crystal	theory	remark	Vth change [V]
amorphous SiO2/HfO2 stack with an oxide layer whose cations are 75% samarium and 25% cerium	ML-DFT (r2SCAN)	a learned potential made the glass; this method failed a lab check; the HfO2 is largely crystalline	-0.492
amorphous SiO2/HfO2 with an oxide layer of 75% Mo and 25% Ga	ML-DFT (r2SCAN)	a learned potential made the glass; this method failed a lab check; the HfO2 is largely crystalline	-0.110
amorphous SiO2/HfO2 stack with an oxide layer whose cations are 75% barium and 25% rubidium	ML-DFT (r2SCAN)	a learned potential made the glass; this method failed a lab check; the HfO2 is largely crystalline	-1.555
amorphous SiO2/HfO2 stack with an oxide layer whose cations are 75% tungsten and 25% indium	ML-DFT (r2SCAN)	a learned potential made the glass; this method failed a lab check; the HfO2 is largely crystalline	-0.209
amorphous SiO2/HfO2 stack with an oxide layer whose cations are 75% actinium and 25% beryllium	ML-DFT (r2SCAN)	a learned potential made the glass; this method failed a lab check; the HfO2 is largely crystalline	-0.493
amorphous SiO2/HfO2 stack with an oxide layer whose cations are 75% tin and 25% tungsten	ML-DFT (r2SCAN)	a learned potential made the glass; this method failed a lab check; the HfO2 is largely crystalline	-0.129
amorphous SiO2/HfO2 stack with an oxide layer whose cations are 50% beryllium and 50% gallium	ML-DFT (r2SCAN)	a learned potential made the glass; this method failed a lab check; the HfO2 is largely crystalline	0.127
amorphous SiO2/HfO2 stack with an oxide layer whose cations are 50% indium and 50% vanadium	ML-DFT (r2SCAN)	a learned potential made the glass; this method failed a lab check; the HfO2 is largely crystalline	-0.144